Estimates, from a fitted model

What's the ML-estimated bandgap of Rb₄Sn₂BrCl₁₁? It's 4.0 eV.
What's the ML-estimated Debye temperature Θ_D of ZrP₀.₀₅As₁.₅₃Se₀.₃₉? It's 357 K.